A machine-learned model estimated all of the following values to approximate the stated functional; they are not calculations or measurements. Some random noise has been added.

Question: For zinc at a site normally held by Si located at the SiGe(001)/CoSi boundary (remark: an idealized interface), what is the segregation energy (minimum dopant energy over interface sites minus its energy within the semiconductor) in ML-r2SCAN? Answer: -1.3 eV.
Here the interface segregation energy for an interface between ErAs and Ge(110) containing an extra gold atom between lattice sites (remark: an idealized interface) is given by ML-r2SCAN as -3.4 eV.
The entry for the Re–Au complex (Re(In)–Au(i)) in CuAu-I ordered In0.5Ga0.5As (ordered alloy phase) records the ML-HSE06 Eb (positive means attraction) for neutral pair from neutral constituents as about 0.7 eV.
Using ML-HSE06, we find that the E$_b$ (energy released on pairing) for neutral defects for the (Co$_{\mathrm{i}}$ + Nb$_{\mathrm{i}}$) complex in wurtzite aluminum nitride (P6$_3$mc) is 2.1 eV.
Note that the ML-r2SCAN dopant segregation energy for the Mo3Ge/Si(111) heterointerface hosting the In_Si substitutional defect (remark: an idealized interface) is about -1.5 eV.
